The numbers that follow are not calculations or measurements: all are machine-learned estimates of what the specified method would give. Some random noise has been added.

Our ML-r2SCAN estimate of the segregation energy (minimum dopant energy over interface sites minus its energy within the semiconductor) for the HfGe2/Si(001) interface with an extra Hf atom between lattice sites (remark: an idealized interface) is -2.1 eV.
If you need the best-site segregation energy (interface minus semiconductor interior) for a single As atom replacing Si at the buried interface of Ag-covered Si(110) (remark: an idealized interface), ML-r2SCAN gives about -0.9 eV.
[ML-r2SCAN] The segregation energy (minimum dopant energy over interface sites minus its energy within the semiconductor) for the B_i defect located at the Si(001)/Co (hcp) boundary (remark: an idealized interface) is about -4.0 eV.
Density functional theory with ML-r2SCAN puts the dopant segregation energy (positive if the dopant prefers the semiconductor interior to every interface site) for a single Fe interstitial placed at the Au-on-Ge(001) interface (remark: an idealized interface) at about -1.32 eV.
